Machine-learning estimates, not calculations

Task: estimate the ML-r2SCAN+rVV10 result for a body-centered cubic Nb(111)/cubic BP(110) stack (remark: this method failed a lab check: work of separation).
Answer: work of separation W_sep 3.1 J m-2

Task: estimate the ML-r2SCAN+rVV10 result for P63/mmc Mo2GaC(0001) on Pm-3m VIr3(110).
Answer: work of separation W_sep 5.96 J m-2

Q: What does ML-r2SCAN+rVV10 give for I4/mcm Mo5Si3(100) on I4/mmm HfH2(112)?
A: The work of separation W_sep is 3.36 J m-2.

Q: What does ML-r2SCAN+rVV10 give for a hexagonal NbSi2(0001)/orthorhombic Cu2SnTe3(010) stack?
A: The work of separation W_sep is 1.54 J m-2.

Q: What does ML-r2SCAN+rVV10 give for a cubic Pd3Sn(111)/cubic FeCo(110) stack?
A: The work of separation W_sep is 3.44 J m-2.

Task: estimate the ML-r2SCAN+rVV10 result for a trigonal PtSe2(0001)/hexagonal YCu5(0001) stack.
Answer: work of separation W_sep 1.63 J m-2

Task: estimate the ML-r2SCAN+rVV10 result for a cubic YIr2(110)/monoclinic Cu6Sn5(001) stack.
Answer: work of separation W_sep 3.4 J m-2

Q: What does ML-r2SCAN+rVV10 give for Pmmn Cu3Ge(100) on P63/mmc Tc(0001)?
A: The work of separation W_sep is 4.3 J m-2.

Task: estimate the ML-r2SCAN+rVV10 result for a rhombohedral perovskite LaCuO3(11-20)/cubic perovskite RbCaF3(110) stack (remark: this method failed a lab check: work of separation).
Answer: work of separation W_sep 0.91 J m-2

Task: estimate the ML-r2SCAN+rVV10 result for a hexagonal Hf2S(10-10)/tetragonal MgF2(110) stack (remark: this method failed a lab check: work of separation).
Answer: work of separation W_sep 0.48 J m-2

Q: What does ML-r2SCAN+rVV10 give for a ζ-Fe2N-type W2C(101)/cubic Mo3Ga(111) stack?
A: The work of separation W_sep is 5.3 J m-2.

Q: What does ML-r2SCAN+rVV10 give for a TaN(11-20) (P-6m2)/cubic MgAg(100) stack?
A: The work of separation W_sep is 2.51 J m-2.

Task: estimate the ML-r2SCAN+rVV10 result for a monoclinic Cu2SiSe3(010)/hexagonal YSF(10-10) stack.
Answer: work of separation W_sep 0.79 J m-2

Task: estimate the ML-r2SCAN+rVV10 result for a cubic CoSi2(111)/cubic ScPdSb(110) stack (remark: this method failed a lab check: work of separation).
Answer: work of separation W_sep 2.06 J m-2

Task: estimate the ML-r2SCAN+rVV10 result for Pm-3m ScPt(110) on I-42d CuInS2(110) (remark: this method failed a lab check: work of separation).
Answer: work of separation W_sep 1.75 J m-2

Q: What does ML-r2SCAN+rVV10 give for Na(110) on In2O3(0001) (corundum structure) (remark: this method failed a lab check: a work of adhesion's change between two substrates)?
A: The work of separation W_sep is 1.67 J m-2.

Q: What does ML-r2SCAN+rVV10 give for a cubic ZrRu(110)/cubic ZrC(100) stack?
A: The work of separation W_sep is 2.83 J m-2.

Task: estimate the ML-r2SCAN+rVV10 result for a trigonal HfTe2(0001)/cubic AlAs(111)A stack (remark: this method failed a lab check: work of separation).
Answer: work of separation W_sep 0.55 J m-2

Q: What does ML-r2SCAN+rVV10 give for Pb(001) on calcite-type CaCO3(10−14) (remark: this method failed a lab check: a work of adhesion's change between two substrates)?
A: The work of separation W_sep is 0.33 J m-2.

Q: What does ML-r2SCAN+rVV10 give for Ru(0001) on Si-terminated W5Si3-type W5Si3(110) (remark: this method has passed no lab check, and failed one on pairs that react)?
A: The work of separation W_sep is 4.44 J m-2.

Task: estimate the ML-r2SCAN+rVV10 result for Pm-3m TmIn3(100) on Fm-3m CaS(100) (remark: this method failed a lab check: work of separation).
Answer: work of separation W_sep 0.67 J m-2

Task: estimate the ML-r2SCAN+rVV10 result for a tetragonal CrO2(101)/body-centered cubic K(110) stack.
Answer: work of separation W_sep 2.2 J m-2

Task: estimate the ML-r2SCAN+rVV10 result for a tetragonal Mo2N(100)/tetragonal ZrH2(101) stack.
Answer: work of separation W_sep 3.04 J m-2

Task: estimate the ML-r2SCAN+rVV10 result for a cubic MgPd(110)/tetragonal Mo3B2(201) stack.
Answer: work of separation W_sep 3.33 J m-2